Machine-learning estimates (not first-principles results)

With ML-r²SCAN+rVV10, we obtain for PbGdPH6Ba3 (Pm) a mean atomic volume of 20.1 Å³ per atom.
Calculations on Sr5Sb12Pt5Se2 (P3m1) with ML-DFT (r2SCAN) yield a mean atomic volume of 27.6 Å³ per atom.